Source of all values: a machine-learned model estimating the named method's output, not calculations or measurements. Some random noise has been added.

The ML-estimated hybrid DFT (HSE06) prediction for the interstitial-to-cluster binding energy of ruthenium at an interstitial site attached to the Ge2V complex in diamond cubic Si (remark: all defects neutral) is 3.9 eV.
For the relaxed work of separation (cost per unit area of detaching the film, with the impurity on the more favourable face) for Ni (111) in contact with KTaO3 (110) across an interface containing sulfur at an areal density of 11.2 nm^-2 (remark: this method failed a lab check: a work of adhesion's change between two substrates), the ML-estimated r²SCAN+rVV10 value is 0.6 J m-2.
We consider the strontium-zirconium pair (Sr(Si)–Zr(i)) in silicon-I, for which the ML-estimated hybrid DFT (HSE06) pairing energy (neutral pair from neutral constituents, energy released on pairing) is 2.8 eV.
For the work of separation (relaxed separated slabs minus the joined interface, per unit area, with the impurity on its preferred side) for Nb (110) deposited over 7.8e14 atoms/cm² of carbon on Ta2C (0001) (remark: this method has passed no lab check, and failed one on pairs that react), the ML-estimated r²SCAN+rVV10 value is about 6.1 J m-2.
This section concerns antimony on the Ge sublattice at the interface between Ca5Si3 (relaxed from COD 1525743) and Ge (111) (remark: an idealized interface), whose interface segregation energy (referenced to the dopant inside the semiconductor, negative if the best interface site attracts it) in ML-estimated DFT (r2SCAN) is -1.3 eV.
For reference, the ML-estimated DFT (r2SCAN) bulk-to-interface segregation energy for interstitial sulfur located at the Si (001)/Ir boundary (remark: an idealized interface) is -2.7 eV.
The ML-estimated DFT (r2SCAN) value of the dopant segregation energy for the TiN/Ge (110) heterointerface hosting one tellurium atom in place of a host Ge atom (remark: an idealized interface) is -2.6 eV.
Our ML-estimated DFT (r2SCAN) estimate of the interface segregation energy (referenced to the dopant inside the semiconductor, negative if the best interface site attracts it) for an extra carbon atom between lattice sites placed at the Yb3Ge5 (AlB2 type with ordered vacancies)-on-Ge (001) interface (remark: an idealized interface) is -2.9 eV.
In this work, the binding energy (positive if they attract) (between neutral defects) for sulfur on the nitrogen site next to interstitial sodium (S_N–Na_i) in wurtzite gallium nitride (#186) at the ML-estimated hybrid DFT (HSE06) level is 0.6 eV.
The stepwise interstitial binding energy that ML-estimated hybrid DFT (HSE06) assigns to the complex formed when a single sulfur interstitial joins the SeV complex in diamond-cubic germanium (remark: all defects neutral) is 3.2 eV.
If you need the solute segregation energy (energy with the dopant at its preferred interface site less that with it in the semiconductor) for lithium at an interstitial site placed at the La5Si3-on-Ge (001) interface (remark: an idealized interface), ML-estimated DFT (r2SCAN) gives -1.25 eV.
Density functional theory with ML-estimated hybrid DFT (HSE06) puts the binding energy (positive if they attract) (between neutral defects) for Ag on B's site next to interstitial Nb in BN (F-43m) at 4.9 eV.
